README: all listed values are machine-learned estimates of what the stated method would give and should not be cited as calculations or measurements. Some random noise has been added.

Density functional theory with estimated HSE06 puts the binding energy for In on a host lattice site next to one Al atom in an interstitial position in Ge (Fd-3m) (remark: all defects neutral) at 1.7 eV.
If estimated HSE06 is used for an interstitial N atom taken up by a vacant W site in bulk 2H-WS2, the resulting pair binding strength (energy by which the neutral pair lies below its separate neutral constituents) is 1.6 eV.
Modelling substitutional Br on the C site next to the vanadium interstitial in C with estimated HSE06, one finds that the binding energy (cost of moving the two defects far apart, all species neutral) is 2.6 eV.
We consider an extra Ag atom between lattice sites at the boundary between SiGe3(001) and a film of amorphous Y0.9Hf0.1O1.55 (remark: an idealized interface; a learned potential made the glass), for which the estimated r2SCAN interfacial segregation energy (energy at the preferred interface site, taking the semiconductor interior as zero) is -1.6 eV.
For an interstitial N atom next to the Cr-on-C substitution in diamond, estimated HSE06 gives the pair stabilization energy (energy saved by combining two neutral defects into a neutral complex) as about 3.0 eV.
In estimated HSE06, the binding energy associated with Fe at an interstitial site and the S_Ge substitutional defect on neighbouring sites in SiGe (remark: all defects neutral) is 1.5 eV.
Property: relaxed separation work (lower of the values for leaving the impurity on the film or on the substrate); system: Ti-ended 211 MAX-type Ti2SC(0001) coated with Cu(111), with N impurities at 8.1e14 cm⁻² at the boundary (remark: not checked against measurements); estimated r2SCAN value: about 2.2 J/m².
Checked the estimated HSE06 binding energy (neutral pair relative to its separate neutral parts, positive if bound) for the 1NN complex of W at a site normally held by Ge with one Sb atom in place of a host Ge atom in germanium and got about 1.3 eV.
Result for a vacancy with two Sb and one Ga on neighbouring lattice sites in germanium (remark: all defects neutral), estimated HSE06 level, total cluster binding energy: about 3.6 eV.
According to estimated r2SCAN+rVV10, the relaxed separation energy per unit area for Al(001) on MoSi2(001) (molybdenum disilicide structure) with Cl impurities at 1.3e15 cm⁻² between them (remark: this method has passed no lab check, and failed one on pairs that react) equals about 1.30 J/m2.
Checked the estimated HSE06 neutral-interstitial binding energy for interstitial Sc held at a cluster of two Se substituted next to a vacancy in Si and got 2.6 eV.
For rutile-type RuO2(100) coated with Ni(001), with B at an areal density of 5.4 nm^-2 at the boundary (remark: not checked against measurements), the estimated r2SCAN interfacial work of separation is 2.2 J/m2.
At the estimated r2SCAN level, the relaxed adhesion energy (work per area to split the interface, minimized over which surface keeps the impurity) for Hf-ended orthorhombic perovskite-type SrHfO3(101) covered first with 4.5 Cl atoms per square nanometre and then with Ni(111) (remark: not checked against measurements) is 0.2 J/m².
System: Zr5Ge3 on Si(110) with Al at a site normally held by Si at the interface (remark: an idealized interface); functional: estimated r2SCAN; segregation energy (minimum dopant energy over interface sites minus its energy within the semiconductor): -1.5 eV.
Method: estimated HSE06; property: binding energy (drop in energy from two distant neutral defects to one neutral pair); structure: SiGe, ordered as zinc blende (the real alloy is random) with Sr on the Ge sublattice sitting right next to the Au-on-Si substitution; value: 2.06 eV.
In the estimated r2SCAN description of an interstitial Mn atom at an interface site in the PtTe2/Si(110) stack (remark: an idealized interface), the segregation energy (negative when the best interface site is more stable than a site inside the semiconductor) is -1.06 eV.
Result for the nearest-neighbour configuration of one Li atom in an interstitial position and Cr at an interstitial site in zinc-blende GaAs (remark: all defects neutral), estimated HSE06 level, binding energy: 0.4 eV.
